Estimates, from a fitted model

# ML-estimated Young's modulus [GPa]; ML-estimated heat of formation [eV/atom]; ML-estimated θ_D [kelvins]; ML-estimated heat conductivity [W m⁻¹ K⁻¹]
HoRu₄Sb₁₂ = 130, -0.34, 263, 2.33
O₇Se₂Te = 49.9, -0.89, 261, 2.47
ordered Ba₀.₇₅Ca₀.₂₅F₂ = 73, -4.20, 315, 2.63
Ti₆V₄O₇N₃ = 278, -2.35, 610, 6.0
TiC₀.₀₈₉₆O₀.₀₅₀₄N₀.₇₇ = 434, -1.77, 834, 32.6
SbCo2 = 153, -0.06, 329, 13.0
Hf₀.₇₁W₀.₂₉C = 475, -0.83, 562, 19.2
Ta₀.₅₂Fe₀.₄₈ = 260, -0.14, 344, 11.1
Ca₄Sn₃B₂Pb₄O₁₇ = 93, -2.28, 323, 1.17
CdInCuB₃ = 169, 0.04, 398, 31.0
Al6WS12 = 50, -1.11, 305, 2.30
ErC4H5TeN2O7 = 37.7, -1.12, 289, 1.47
HfNbTaAlVC₅ = 414, -0.67, 594, 13.6
Si₀.₀₃Zn₀.₉₇ = 109, -0.05, 331, 79
GeAu = 78, -0.01, 182, 37.7
AuHfLu = 127, -0.62, 213, 18.4
Ba₂Pd₀.₀₅C₀.₉₅O₄ = 58, -2.66, 273, 1.73
Ge₀.₀₆Si₀.₉₄C₁.₀₁₇B₀.₀₁₅ = 414, -0.31, 1045, 106
Nb₂Ge₃ = 257, -0.40, 443, 9.3
K₂ZnGe = 24.1, -0.21, 197, 1.53
Ti₀.₇V₀.₃Sb = 125, -0.53, 297, 3.80
TiYbVC₃ = 286, -0.66, 523, 15.1
Ni1.22Rh0.78P = 199, -0.63, 380, 16.9
Cd2MgTe3 = 35.7, -0.68, 165, 1.96
BaPdSb = 61, -0.99, 196, 13.5
CuCdAlSe₃ (F4̄3m, no. 216) = 61, -0.75, 227, 1.40
Sc₀.₇₂Yb₁.₂₈Si₂O₇ = 197, -3.51, 538, 4.16
Nb2AsB0.15C0.85 (P63/mmc) = 303, -0.74, 506, 23.7
Mg3Nb2C3N2 = 294, -0.69, 632, 16.9
La1.94Ce0.06C2.931 = 111, -0.34, 339, 2.81
Dy₅Al₁₂Fe₄Si₆P₅ = 174, -0.65, 452, 7.4
TaC₂ = 527, -0.33, 651, 51